Neural-network predictions (not simulated directly):

When the 1L WSe2/amorphous SrO0.73N0.18 interface is calculated with ML-r2SCAN with hybrid band edges (remark: a learned potential made the glass; this method failed a lab check), the conduction band discontinuity (Sr1O0.73N0.18 relative to WSe2) is 1.43 eV.

When ThC (thorium monocarbide) [P-62m] is calculated with ML-r²SCAN, the estimated band gap Eg is 0.00 eV.

We ran ML-HSE on La6Ni2SeS3 [R-3m] and found that its estimated band gap Eg is 0.00 eV.

We ran ML-r2SCAN+rVV10 on Si6H7N3O [C2] and found that its me* is 1.37 m₀.

We ran ML-r2SCAN+rVV10 on a film of Zr3Al3C5(0001) (P63/mmc) on Li3Sb(111) (Fm-3m) (remark: this method failed a lab check) and found that its interface separation energy is 1.26 J m⁻².

When amorphous TiZrSi alloy (atomic ratio Ti:Zr:Si = 70:25:5) is calculated with ML-r²SCAN (remark: a learned potential made the glass), the density (d) is 5.16 g/cm3.

When Li2Al2ZrSi3O12 [P1] is calculated with ML-HSE, the estimated band gap Eg is 6.58 eV.

We ran ML-r²SCAN on the (100) surface plane of K7Hf3ZnGe3B4 [P-4m2] and found that its surface energy is 0.20 J m⁻².